crystal	space group	system	functional	remark	result
non-crystalline silicon boron oxynitride (Si0.68B0.32O0.939N0.601)	-	-	ML-DFT-r2SCAN	a learned potential made the glass	static relative permittivity ε_r 4.96
GdScSnO5	P2_1/c, #14	-	ML-DFT-HSE06	-	estimated bandgap 4.75 eV
CaAg2SiS4	I222, #23	-	ML-r²SCANh	-	ε_∞ 5.61
amorphous Zr70Ca20La10 oxide	-	-	ML-r²SCAN+rVV10	a learned potential made the glass	Young modulus 116 GPa
non-crystalline Nb0.85Si0.09Zr0.06Ox	-	-	ML-r²SCAN+rVV10	a learned potential made the glass	formation energy per atom -2.89 eV per atom
In0.1875Al0.0625Ga0.75As/GaAsSb (Sb content 6.25%) interface, pseudomorphic on GaAs(001)	-	-	ML-HSE06 + SOC	this method failed a lab check	valence band lineup (In0.1875Al0.0625Ga0.75As measured from GaAs0.9375Sb0.0625) -0.07 eV
1L-PdS2 supported on Ag(110)	-	-	ML-r²SCAN+rVV10	-	W_ad (unrelaxed) 0.81 J m-2
SrSeO4 (strontium selenate)	P2_1/c, #14	(11-2) facet, from the bulk band edges	ML-r²SCAN+rVV10	-	IP 8.16 eV
Y3MgC	Pm-3m, #221	-	ML-DFT-r2SCAN	-	shear elastic modulus 50 GPa
C22H32N12O10Zn	P-1, #2	-	ML-DFT-HSE06	-	ε_∞ 2.75
C2H8Cl2CuN4	C2/c, #15	-	ML-r²SCAN+rVV10	without LO-TO splitting	highest Γ-point phonon frequency 3609 1/cm
Ba7Zr(BO3)6	R-3, #148	substitutional nitrogen on the oxygen site	ML-DFT-HSE06	further charges may be stable	(+/0) charge transition level above the VBM 0.68 eV